# Predictions of a model fitted to DFT for real and hypothetical materials (not first-principles results)

At the ML-r2SCAN meta-GGA level, rhombohedral ZrNb8 (R-3, rhombohedral) shows a calculated density of 8.4 g/cm^3. According to ML-r2SCAN+rVV10, monoclinic Mo2In2Bi3 (C2/m, monoclinic) has a ΔEf with SOC of 0.1 eV atom⁻¹. According to ML-HSE06 hybrid DFT, tetragonal KBa4Sb3O (I4/mcm, tetragonal) has a volume of 36 Å³ per atom. According to ML-r2SCAN+U shifted to the HSE06 gap, orthorhombic Al2VO4 (Cmcm, orthorhombic) has an ideal solar cell efficiency η (thickness L = 0.5 μm, direct absorption) of 1 %.